Formula  Space group  System  Functional  Remark  Trap level E_t − E_v (+1/0) [eV]
Ga2Ge2S7  Imm2, orthorhombic  vacancy on the Ge sublattice  ML-DD-RSH-CAM  further charges may be stable  0.97
AgNb(PO4)2  C2/m  P on Ag's site  ML-r2SCAN with HSE06 band edges  further charges may be stable  2.46
PaMgSrCs3O6  P2_1/c, monoclinic  Pa self-interstitial  ML-r2SCAN with HSE06 band edges  further charges may be stable  4.09
Cu2GaAlSe4  I-42m  Zr on Al's site  ML-HSE06  further charges may be stable  0.99
TiSe2O6  P2_1/c, monoclinic  Zn substitutional on Ti  ML-r2SCAN with HSE06 band edges  further charges may be stable  0.84
Sc2S3 (scandium(III) sulfide)  R-3, rhombohedral  antisite Sc on the S sublattice  ML-r2SCAN with HSE06 band edges  further charges may be stable  2.20
MgB4S7  Pmn2_1, orthorhombic  S self-interstitial  ML-HSE06  further charges may be stable  0.95
K2MgH4  I4/mmm  Al on Mg's site  ML-r2SCAN with HSE06 band edges  further charges may be stable  3.95